formula; symmetry; case; theory; remark; result
Lu3Sb5O12; I-43m, cubic; -; ML-DFT (r2SCAN); -; formation energy -2.40 eV/atom
C8H15NO2; P-1; O migration by the vacancy mechanism, charge: -2, path: the easiest; ML-r2SCAN on a learned potential's paths; -; migration barrier 1.18 eV
Sn4Pd4Ba3; P6_3/mmc, hexagonal; -; ML-DFT (r2SCAN); -; plasma frequency 3.49 eV
Ni2AgN4F5; I4/mmm, tetragonal; -; ML-r2SCAN+rVV10; -; hole mass 7.1 m_e
FeCo2Sb; Pmmn, orthorhombic; (102) surface; ML-DFT (r2SCAN); -; work function 4.43 eV
K in Ni at 550 K; -; -; ML-DFT (r2SCAN); -; free energy of segregation to grain boundaries -2.01 eV
ZnSrSbF; P4/nmm, tetragonal; Sb_{F} defect; ML-r2SCAN with HSE06 band edges; further charges may be stable; transition level above valence band (+1/0) 0.33 eV
Ra2PbAs2O8; R-3m, rhombohedral; As_{Ra} defect, in the growth that favours it most; ML-r2SCAN with HSE06 band edges; further charges may be stable; formation energy with Fermi level in mid gap 2.28 eV
BS; I4/mmm, tetragonal; V_{S} defect; ML-DD-RSH-CAM; further charges may be stable; transition level above valence band (+1/0) 0.72 eV
ZnCdSe (Zn content 31.25%)/In0.625Ga0.375As0.625Sb0.375 heterojunction on a (001) InAs substrate; -; -; ML-HSE06 + SOC; this method failed a lab check; electron barrier from the first layer into the second -0.17 eV
Si3Te5; C2/c, monoclinic; -; ML-r2SCAN+rVV10; -; formation energy -0.03 eV/atom
Au4Ru4Sc6Li2Ba5; P4/mmm, tetragonal; -; ML-DFT (r2SCAN); -; resistivity at 300 K 49 μΩ cm